# Neural-network predictions for possibly hypothetical materials (not calculations)

- Ca2TiB3F17 [P-1]: ML-DFT-r2SCAN estimated electronic band gap 4.51 eV
- (11-22)-oriented Na2BiS3 surface [P-31m]: ML-DFT-r2SCAN workfunction 4.66 eV